Approximate values from a learned model for materials that may not exist (not calculations)

Formula & Space group & Case & Functional & Remark & Result \\
\hline
rhombohedral ordered CdTe0.25Se0.75 & #160 & substitutional lithium impurity at the cadmium site & ML-DFT-HSE06 & further charges may be stable & (0/-) CTL above the VBM 0.06 eV \\
trigonal V2Mn5Pb3O16 & #164 & - & ML-r2SCAN+U & - & electron band mass 2.12 mₑ \\
monoclinic W4Hf9As (11-1) surface & #10 & - & ML-DFT-r2SCAN & - & specific surface energy 2.17 J/m2 \\
rhombohedral Bi2Ca4O9 & #167 & - & ML-DFT-r2SCAN & - & predicted VBM–CBM gap 2.12 eV \\
monoclinic PdSeO4 & #15 & substitutional fluorine impurity at the oxygen site & ML-r2SCAN with HSE06 band edges & further charges may be stable & (+/0) CTL above the VBM 0.61 eV \\
cubic ScGd3O & #221 & - & ML-DFT-r2SCAN & - & predicted VBM–CBM gap 0.00 eV \\
La3Gd3Y2O12 & P-4 & - & ML-r2SCAN, quasi-harmonic to first order & - & mean linear thermal expansion coefficient at room temperature from r2SCAN 8.3 10⁻⁶/K \\
trigonal Sn6Li2NaCl5F10 & #144 & - & ML-DFT-HSE06 & - & predicted VBM–CBM gap 4.42 eV \\
Sr3PtZrO6 & R-3c & - & ML-DFT-HSE06 & - & optical permittivity ε_opt 4.28 \\
Pd2B(010)/CaSc2O4(100) interface & - & - & ML-r2SCAN+rVV10 & this method failed a lab check & work of separation W_sep 1.10 J/m2 \\
Mn13Fe11O32 & R3 & - & ML-PBEsol+U & - & optical permittivity ε_opt 7.79 \\
Zr2Co on Ge(001) & - & - & ML-DFT-r2SCAN & - & areal energy density of the interface -0.51 J/m2 \\
monoclinic C5H5BrZnN3O2 & #14 & - & ML-r2SCAN+rVV10 & - & predicted VBM–CBM gap 2.84 eV \\
Fe2Au6Zn & P1 & - & ML-DFT-r2SCAN & - & formation enthalpy 0.00 eV/atom \\
PrN(100)/Si2N2O(010) heterojunction & - & - & ML-r2SCAN+rVV10 with HSE06 band edges & 4f levels left out & band offset VBM(film) − VBM(substrate) 1.66 eV \\
orthorhombic PdCuMg4Ca3 & #74 & - & ML-DFT-r2SCAN & - & intraband plasma frequency 4.36 eV \\